# ML estimates for possibly hypothetical materials

ML-r2SCAN+rVV10 predicts that bilayer V2Te3 (remark: this method failed a lab check) has a separation energy per unit area of 0.343 J/m².
ML-DFT-r2SCAN predicts that Bi2 Cd1 Ge1 [I-42d] has a free-carrier plasma frequency of 0.98 eV.
ML-DFT-r2SCAN predicts that La3Ta on amorphous ZrO2 (remark: a learned potential made the glass) has an unrelaxed interfacial separation energy per unit area of 3.74 J/m².
ML-r2SCAN+U gives Ca1 Co1 Mg14 O16 [P4/mmm] a CBM effective mass of 35 mₑ.
ML-DFT-r2SCAN predicts that a (100) slab of Cu1 Nb1 Rh2 [P4/nmm] has a surface energy γ of 2.43 J/m².
ML-r2SCAN, quasi-harmonic to first order predicts that Al11 Nb2 Ni12 Si2 Y1 [Imma] has a r2SCAN-calculated average linear thermal expansivity at room temperature of 9.8 ×10⁻⁶ K⁻¹.
ML-r2SCAN+rVV10 with HSE06 band edges predicts that Al2O3(100) (C2/m)/TmOBr(001) (P4/nmm) (remark: 4f levels left out) has a valence-band edge of Al2O3 above that of TmOBr of -0.06 eV.
ML-HSE06 with spin–orbit coupling gives the AlGaAs (75% Al)/InAlP (50% In) heterojunction on GaAs(001) (remark: this method failed a lab check) a valence-band edge of Al0.75Ga0.25As above that of In0.5Al0.5P of 0.36 eV.
ML-DFT-r2SCAN predicts that Be2 H6 Ru1 [C2/m] has a CBM effective mass of 0.80 mₑ.
ML-DFT-r2SCAN predicts that a (100) slab of N6 Ta3 Ti1 [P21/c] has a surface energy γ of 1.57 J/m².
ML-r2SCAN+rVV10 predicts that Bi2 Ge1 S4 [Pnma] (temperature: 300) has a κL (avg., isotopically pure, 300 K, r2SCAN-BTE) of 1.29 W m⁻¹ K⁻¹.
ML-r2SCAN with HSE06 band edges gives an O interstitial in Bi1 Gd1 O4 [C2/c] (remark: further charges may be stable) a trap level Et − Ev (-/0) of 2.00 eV.